Properties predicted by machine learning for materials that may not exist

[ML-HSE06+D3] anti-PbCl2-type Cs₂S: estimated electronic band gap = 3.26 eV
[ML-HSE06] P₃BrCl₁₄ in I4/m, no. 87: estimated electronic band gap = 3.15 eV
[ML-G0W0 with spin-orbit coupling] Ag₂Hg₇P₈Br₆ in P312, no. 149: estimated electronic band gap = 1.82 eV
[ML-DD-r2SCANH with spin-orbit coupling] Ba₃Al₂As₄ in C2/c, no. 15: estimated electronic band gap = 1.82 eV
[ML-DD-r2SCANH with spin-orbit coupling] KNaGa2BiSb7 in Pmn21: estimated electronic band gap = 0.74 eV
[ML-HSE06] BaAuCuSiO₄ in I-4, no. 82: estimated electronic band gap = 1.97 eV
[ML-HSE06] CsMgTa₂P₇O₂₄ in Cm, no. 8: estimated electronic band gap = 5.01 eV
[ML-HSE06] Zn₂CoSeO₆ in C2/c, no. 15: estimated electronic band gap = 2.44 eV
[ML-HSE06+D3] Li₂SbSe₃ in P-1, no. 2: estimated electronic band gap = 1.95 eV
[ML-G0W0 with spin-orbit coupling] SrSn₂P₂ in P6₃/mmc, no. 194: estimated electronic band gap = 0.93 eV
[ML-HSE06] Th₂V₂O₉ in Cmce, no. 64: estimated electronic band gap = 4.69 eV
[ML-HSE06] RbNiI₃ in P6₃/mmc, no. 194: estimated electronic band gap = 2.54 eV